Machine-learning estimates, not calculations

crystal, theory, remark, W_sep [J m-2]
LaGaO3(010) (orthorhombic perovskite type) with a CuPd(110) overlayer, estimated r2SCAN+rVV10, this method failed a lab check: a work of adhesion's change between two substrates, 1.88
rutile RuO2(100)/cubic BP(110) interface, estimated r2SCAN+rVV10, this method failed a lab check: work of separation, 4.66
orthorhombic RuP2(101)/cubic ZrOS(100) interface, estimated r2SCAN+rVV10, -, 1.96
C2/m Pt3Si(11-1) on P-3m1 SrMg2Sb2(0001), estimated r2SCAN+rVV10, this method failed a lab check: work of separation, 1.86
wurtz-stannite AgCd2GaS4(110)/trigonal Tm2O2S(0001) interface, estimated r2SCAN+rVV10, -, 0.49
cubic Si(111)/orthorhombic Ca2SnO4(010) interface, estimated r2SCAN+rVV10, -, 2.58
tetragonal PdS(110)/cubic MgSe2(110) interface, estimated r2SCAN+rVV10, -, 0.7
cubic ErSb(100)/tetragonal Zr2Si(101) interface, estimated r2SCAN+rVV10, -, 1.92
monoclinic Lu2WO6(001)/cubic Cs2SnCl6(110) interface, estimated r2SCAN+rVV10, -, 0.58
orthorhombic CaTi2O4(010)/α-Ta(110) interface, estimated r2SCAN+rVV10, -, 3.02
Pd(001) on Ta-ended TaN(10−12) (tungsten carbide structure), estimated r2SCAN+rVV10, "this method has passed no lab check, and failed one on pairs that react", 4.96
Fm-3m KF(100) on Pmc21 AlGaN2(100) [wurtzite (11-20)], estimated r2SCAN+rVV10, -, 1.22